Estimated by a model fitted to DFT

The Lu_Al-V_Al pair with charge -3 in α-Al2O3 was studied in estimated r2SCAN, where its migration barrier equals 2.56 eV.
The nearest-neighbour pair of a single Ru atom replacing Si and substitutional Pt on the Si site in silicon was studied in ML-estimated HSE06, where its pair binding energy for a Fermi level at the valence band's top equals 0.44 eV.
Within ML-HSE06, the Ge_Zr-C_i pair in monoclinic ZrO2 [P21/c] is found to have a complex binding energy, Ge_Zr(0) + C_i(+2) → Ge_Zr–C_i(+2) of 2.02 eV.
An extra Ni atom between lattice sites in the first coordination shell of B on the Hf sublattice in monoclinic HfO2 was studied in ML-HSE06 (remark: shallow levels aren't counted), where its E(0/-1) − E_VBM equals 3.51 eV.